ML-r2SCAN with HSE06 band edges predicts that a zirconium vacancy defect (VZr) in O8TiZr3 (I-42m) (at the allowed chemical potentials that minimize its formation energy) (remark: further charges may be stable) has a formation energy with Fermi level in mid gap of 2.64 eV.
ML-r2SCAN+rVV10 with HSE06 band edges predicts that a tellurium vacancy defect (VTe) in Cd3Te4Zn (Amm2) (at the allowed chemical potentials that minimize its formation energy) (remark: further charges may be stable) has a formation energy with Fermi level in mid gap of 1.79 eV.
an ML model of the study of a defect (r2SCAN+rVV10, against HSE06's band edges) gives Mn on Ag's site in Ag2BeGeSe3S (Cm) (remark: further charges may be stable) a defect's formation energy in mid-gap, under the growth that favours it of 0.48 eV.
ML-r2SCAN+rVV10 with HSE06 band edges gives Tc on As's site in BaAs2 (Pc) (in the growth that favours it most) (remark: further charges may be stable) a formation energy with Fermi level in mid gap of 3.14 eV.
ML-r2SCAN with HSE06 band edges gives Ho on Pb's site in PbTiO3 (I4/m) (in the growth that favours it most) (remark: further charges may be stable) a formation energy with Fermi level in mid gap of 0.49 eV.
ML-r2SCAN with HSE06 band edges predicts that the strontium self-interstitial (Sr_{i}) in MgO2Sr (Pnma) (at the allowed chemical potentials that minimize its formation energy) (remark: further charges may be stable) has a formation energy with Fermi level in mid gap of 4.01 eV.
ML-r2SCAN with HSE06 band edges predicts that the oxygen self-interstitial (O_{i}) in phosphammite (H9N2O4P) (at the allowed chemical potentials that minimize its formation energy) (remark: further charges may be stable) has a formation energy with Fermi level in mid gap of 2.59 eV.
ML-r2SCAN with HSE06 band edges predicts that As on Si's site in SrSi2O5 (Cmce) (in the growth that favours it most) (remark: further charges may be stable) has a formation energy with Fermi level in mid gap of 1.38 eV.
ML-r2SCAN+rVV10 with HSE06 band edges predicts that substitutional cadmium on the aluminum site (CdAl) in AlGaSb2 (R3m) (at the allowed chemical potentials that minimize its formation energy) (remark: further charges may be stable) has a formation energy with Fermi level in mid gap of 0.24 eV.
an ML model of the study of a defect (r2SCAN, against HSE06's band edges) gives interstitial H in Ca2Hf3O8 (C2/m) (remark: further charges may be stable) a defect's formation energy in mid-gap, under the growth that favours it of 0.63 eV.
ML-r2SCAN with HSE06 band edges predicts that an oxygen vacancy defect (VO) in Ga2O6RhSc (P2_1/m) (at the allowed chemical potentials that minimize its formation energy) (remark: further charges may be stable) has a formation energy with Fermi level in mid gap of 2.28 eV.
an ML model of the study of a defect (r2SCAN, against HSE06's band edges, with one trapped carrier's self-interaction removed) predicts that substitutional lithium on the mercury site (LiHg) in Hg3O3SSe2Zn3 (P6_3mc) (remark: further charges may be stable) has a defect's formation energy in mid-gap, under the growth that favours it of 0.67 eV.
an ML model of the study of a defect (r2SCAN, against HSE06's band edges) predicts that fluorine at an interstitial site (F_{i}) in Ba2O3Zn (C2/c) (remark: further charges may be stable) has a defect's formation energy in mid-gap, under the growth that favours it of 0.62 eV.
ML-r2SCAN with HSE06 band edges gives interstitial H in Ba2O(CN2) (R-3m) (in the growth that favours it most) (remark: further charges may be stable) a formation energy with Fermi level in mid gap of 0.99 eV.
ML-r2SCAN with HSE06 band edges predicts that substitutional fluorine on the sulfur site (FS) in platinous sulfide (PtS) (P4_2/m) (at the allowed chemical potentials that minimize its formation energy) (remark: further charges may be stable) has a formation energy with Fermi level in mid gap of 0.99 eV.
ML-r2SCAN with HSE06 band edges gives substitutional gadolinium on the calcium site (GdCa) in tilasite (AsCaFMgO4) (at the allowed chemical potentials that minimize its formation energy) (remark: further charges may be stable) a formation energy with Fermi level in mid gap of -0.46 eV.
an ML model of the study of a defect (r2SCAN+rVV10, against HSE06's band edges) gives lithium at an interstitial site (Li_{i}) in Ag2CdSSe3Sn (Cm) (remark: further charges may be stable) a defect's formation energy in mid-gap, under the growth that favours it of 0.58 eV.
ML-r2SCAN with HSE06 band edges gives Ge vacancy in Al31Ge16AsTe16 (P2) (in the growth that favours it most) (remark: further charges may be stable) a formation energy with Fermi level in mid gap of 2.30 eV.
ML-r2SCAN with HSE06 band edges predicts that the silver self-interstitial (Ag_{i}) in Ag3S4Sb (Pmn2_1) (at the allowed chemical potentials that minimize its formation energy) (remark: further charges may be stable) has a formation energy with Fermi level in mid gap of 0.44 eV.
ML-r2SCAN+rVV10 with HSE06 band edges gives the carbon self-interstitial (C_{i}) in C9H8N2S (P4_3) (at the allowed chemical potentials that minimize its formation energy) (remark: further charges may be stable) a formation energy with Fermi level in mid gap of 3.01 eV.
ML-r2SCAN with HSE06 band edges gives a calcium-on-zinc antisite (CaZn) in As2CaO8Zn2 (P2_1/c) (at the allowed chemical potentials that minimize its formation energy) (remark: further charges may be stable) a formation energy with Fermi level in mid gap of 0.88 eV.
ML-r2SCAN with HSE06 band edges predicts that hydrogen at an interstitial site (H_{i}) in trizirconium tetranitride (Zr3N4) (I-43d) (at the allowed chemical potentials that minimize its formation energy) (remark: further charges may be stable) has a formation energy with Fermi level in mid gap of 1.59 eV.
ML-r2SCAN with HSE06 band edges gives substitutional cobalt on the scandium site (CoSc) in scandium orthoniobate (ScNbO4) (Pnc2) (at the allowed chemical potentials that minimize its formation energy) (remark: further charges may be stable) a formation energy with Fermi level in mid gap of 0.56 eV.
ML-r2SCAN+rVV10 with HSE06 band edges gives a zinc vacancy defect (VZn) in MgTe4Zn3 (Amm2) (at the allowed chemical potentials that minimize its formation energy) (remark: further charges may be stable) a formation energy with Fermi level in mid gap of 0.61 eV.